ML-r2SCAN gives RhYbBa3O6 (R-3c, no. 167) (at 300 K) a frequency below which heat is carried (90%) of 149 cm-1.
ML-r2SCAN gives LiH2PO4 (Pna2_1, no. 33) (at 300 K) a frequency below which heat is carried (90%) of 161 cm-1.
ML-r²SCAN+U gives MnCuO5 (C2/c, no. 15) (at 300 K) a frequency below which heat is carried (90%) of 239 cm-1.
ML-r²SCAN+rVV10 gives Sr3PtTe2 (Immm) (at 300 K) a frequency below which heat is carried (90%) of 93 cm-1.
ML-r²SCAN+rVV10 gives InMg2CuSe4 (Cm, no. 8) (at 300 K) a frequency below which heat is carried (90%) of 80 cm-1.
ML-r2SCAN gives Zn3Pm2C3N8 (Pmmn, no. 59) (at 300 K) a frequency below which heat is carried (90%) of 136 cm-1.
ML-r²SCAN+rVV10 predicts that ordered Sn0.9375Si0.0625S2 (R-3m, no. 166) (at 300 K) has a frequency below which heat is carried (90%) of 98 cm-1.
ML-r2SCAN predicts that Sc3GeS6 (R-3, no. 148) (at 300 K) has a frequency below which heat is carried (90%) of 133 cm-1.
ML-r²SCAN+U gives RhNiLaO6 (C2, no. 5) (at 300 K) a frequency below which heat is carried (90%) of 203 cm-1.
ML-r2SCAN gives SrCuS4 (P-1, no. 2) (at 300 K) a frequency below which heat is carried (90%) of 98 cm-1.
ML-r²SCAN+U predicts that LaCr3Fe4O12 (R32, no. 155) (at 300 K) has a frequency below which heat is carried (90%) of 206 cm-1.
ML-r2SCAN gives PtNa2O3 (P2_1/c, no. 14) (at 300 K) a frequency below which heat is carried (90%) of 172 cm-1.
ML-r²SCAN+rVV10 predicts that Rb2LaGeBiAu2 (F-43m) (at 300 K) has a frequency below which heat is carried (90%) of 72.6 cm-1.
ML-r2SCAN gives OsRb2O2Br4 (I4/mmm, no. 139) (at 300 K) a frequency below which heat is carried (90%) of 115 cm-1.
ML-r2SCAN predicts that ordered Hg0.125Mg0.875Se (F-43m, no. 216) (at 300 K) has a frequency below which heat is carried (90%) of 114 cm-1.
ML-r²SCAN+rVV10 predicts that Sc2GaBiS6 (Pbcm, no. 57) (at 300 K) has a frequency below which heat is carried (90%) of 165 cm-1.
ML-r2SCAN gives NiBaOSe (Cmcm, no. 63) (at 300 K) a frequency below which heat is carried (90%) of 196 cm-1.
ML-r2SCAN predicts that BiLaO3 (Pnma, no. 62) (at 300 K) has a frequency below which heat is carried (90%) of 176 cm-1.
ML-r2SCAN predicts that Nd3Si2O8Cl (Pnma, no. 62) (at 300 K) has a frequency below which heat is carried (90%) of 152 cm-1.
ML-r²SCAN+rVV10 gives AlIn3LiGeSb3 (P-1, no. 2) (at 300 K) a frequency below which heat is carried (90%) of 65.6 cm-1.
ML-r2SCAN gives P4O10 (R3c, no. 161) (at 300 K) a frequency below which heat is carried (90%) of 348 cm-1.
ML-r2SCAN gives ZnNaBaB3Te7O7 (P-1, no. 2) (at 300 K) a frequency below which heat is carried (90%) of 137 cm-1.
ML-r²SCAN+U gives Cr2Y2BaO7 (I4/mmm, no. 139) (at 300 K) a frequency below which heat is carried (90%) of 340 cm-1.
ML-r²SCAN+U predicts that CuGd2O4 (P4_2/ncm, no. 138) (at 300 K) has a frequency below which heat is carried (90%) of 348 cm-1.
ML-r2SCAN gives Cu2Tl2CaF8 (Cmc2_1, no. 36) (at 300 K) a frequency below which heat is carried (90%) of 295 cm-1.
ML-r²SCAN+rVV10 predicts that In2Ga4Sn3SeS2 (I-42d) (at 300 K) has a frequency below which heat is carried (90%) of 79 cm-1.
ML-r2SCAN predicts that Sn2OIF (P21/m) (at 300 K) has a frequency below which heat is carried (90%) of 199 cm-1.
ML-r2SCAN gives Ba8Sb2AsPO2 (I-42m, no. 121) (at 300 K) a frequency below which heat is carried (90%) of 186 cm-1.
ML-r2SCAN predicts that V4ThO12 (P2_1/c, no. 14) (at 300 K) has a frequency below which heat is carried (90%) of 400 cm-1.
ML-r²SCAN+U predicts that SnFeCa2O6 (P2_1/c, no. 14) (at 300 K) has a frequency below which heat is carried (90%) of 229 cm-1.
ML-r2SCAN gives BaP3 (C2/m) (at 300 K) a frequency below which heat is carried (90%) of 101 cm-1.
ML-r²SCAN+rVV10 predicts that Hg2Ga6BeTe12 (P2_1/m, no. 11) (at 300 K) has a frequency below which heat is carried (90%) of 68.5 cm-1.